Wherever a method is named below, the value is a machine-learned estimate of what it would give, not a calculation or measurement. Some random noise has been added.

For a pair of adjacent defects in Ge comprising one Y atom in place of a host Ge atom and La on a host lattice site, the ML-estimated HSE06 pair stabilization energy (energy saved by combining two neutral defects into a neutral complex) is about 2.4 eV.
The short answer is that the ML-estimated HSE06 association energy (energy released on pairing, with all species neutral) for SiGe, ordered as zinc blende (the real alloy is random) with the Li_i defect sitting right next to one Cu atom in an interstitial position is 0.84 eV.
If ML-estimated HSE06 is used for interstitial B held at a dopant-vacancy complex of composition Al2V in Ge (Fd-3m), the resulting interstitial binding energy (relative to the existing neutral cluster and a distant neutral interstitial, positive if bound) is about 5.2 eV.
For a system consisting of Pd at an interstitial site directly beside a single Ti interstitial in Ga2O3, the ML-estimated HSE06 pair binding strength (energy by which the neutral pair lies below its separate neutral constituents) is 0.6 eV.
The neutral-pair binding energy that ML-estimated HSE06 assigns to a single Be vacancy with a single Li atom replacing Be as its nearest neighbour in BeO is 0.74 eV.
For the CuPd(110)/PdCoO2(01-12) (delafossite structure) junction incorporating H at an areal density of 9.7 nm^-2 (remark: not checked against measurements), the impurity-modified work of separation at the ML-estimated r2SCAN level of theory is 1.1 J/m².
Checked the ML-estimated r2SCAN work of separation (relaxed separated slabs minus the joined interface, per unit area, with the impurity on its preferred side) for Re(0001) in contact with Ta-ended Ta2B(001) (CuAl2 structure) across an interface containing Cl impurities at 1.3e15 cm⁻² (remark: not checked against measurements) and got 1.05 J/m2.
Here the segregation energy (dopant energy at the best interface site minus that inside the semiconductor) for the AuAl2 (fluorite type)/Si(001) heterointerface hosting a single C interstitial (remark: an idealized interface) is given by ML-estimated r2SCAN as -1.58 eV.
For one S atom in place of a host N atom as a nearest neighbour of substitutional Sr on the B site in bulk hexagonal BN (remark: all defects neutral), ML-estimated HSE06 gives the defect-pair binding energy as about 6.24 eV.
According to ML-estimated HSE06, the defect-pair binding energy (all species neutral, positive for attraction) for rutile GeO2 with a single Cl interstitial sitting right next to an interstitial Cl atom equals 1.15 eV.
ML-estimated HSE06 pairing energy (isolated neutral defects minus neutral pair, positive if bound) for the nearest-neighbour configuration of a substitutional Si atom and Ca on a host lattice site in Ge: 0.20 eV.
ML-estimated r2SCAN | N substituting for Si at the interface that SiGe(001) forms with V3B2 (remark: an idealized interface) | interface segregation energy | -4.1 eV
ML-estimated HSE06 puts the pair binding strength (energy by which the neutral pair lies below its separate neutral constituents) for InGaZnO4 (P2/m) with La on the Zn sublattice sitting right next to one Hf atom in place of a host In atom at 0.86 eV.
The ML-estimated HSE06 prediction for the binding energy of the nearest-neighbour configuration of Be occupying one Ge site and the Pt interstitial in SiGe (F-43m) (remark: all defects neutral) is about 1.8 eV.
Entry for the Rh(111)/PtCoO2(01-12) (delafossite structure) stack with 7.2 atoms/nm² of Si between the layers (remark: not checked against measurements): ML-estimated r2SCAN work of separation (relaxed, with the impurity staying on whichever surface gives the lower energy) = 2.0 J/m2.
